# Approximate values from a learned model for possibly hypothetical materials (not simulated directly)

Ba3AsF3 in Pm-3m | ML-r²SCAN | elastic constant C12 23 GPa
NiCoRhO4 in P-1 | ML-r²SCAN | elastic constant C12 138 GPa
Ti2Ni2Pd3Pt in R-3m | ML-r²SCAN | elastic constant C12 166 GPa
NaBO2 in R-3c | ML-r²SCAN | elastic constant C12 47 GPa
ScCrSbO6 in P4_2nm | ML-r2SCAN+U and HSE06 | elastic constant C12 195 GPa
Ca2Au4Ga3Ge in P-4m2 | ML-r²SCAN | elastic constant C12 57 GPa
Rb2GeBr6 in Fm-3m | ML-r2SCAN+rVV10 | elastic constant C12 13 GPa
BaLa5Ga3 in P6_3/mcm | ML-r²SCAN | elastic constant C12 27 GPa
FeRuIr6 in P4/nmm | ML-r²SCAN | elastic constant C12 219 GPa
Pd3ZnMg2 in C2 | ML-r²SCAN | elastic constant C12 98 GPa
SrCaBe2Bi4 in I4mm | ML-r2SCAN+rVV10 | elastic constant C12 33 GPa
HfNi4Cu in F-43m | ML-r²SCAN | elastic constant C12 151 GPa
Sc4IrIn2 in Im-3m | ML-r²SCAN | elastic constant C12 61 GPa
Np3I5Cl10 in C2/c | ML-r2SCAN+rVV10 | elastic constant C12 9 GPa
V6SiBi in Pm-3 | ML-r²SCAN | elastic constant C12 117 GPa
Zr3Pd in Cmcm | ML-r²SCAN | elastic constant C12 88 GPa
PtAg3Zn4 in Immm | ML-r²SCAN | elastic constant C12 110 GPa
MgNiSr4Ga2 in P4/mmm | ML-r²SCAN | elastic constant C12 17 GPa
HfTbZn4 in F-43m | ML-r²SCAN | elastic constant C12 59 GPa
NiOs3Ge2 in P6/mmm | ML-r²SCAN | elastic constant C12 193 GPa
CdZnSiO4 in Cmcm | ML-r²SCAN | elastic constant C12 79 GPa
CaMg3SiN4 in P-1 | ML-r²SCAN | elastic constant C12 79 GPa
CaZn2(S2)(VS4)2 in C2/c | ML-r²SCAN | elastic constant C12 22 GPa
Zr3Pd7 in C2/m | ML-r²SCAN | elastic constant C12 143 GPa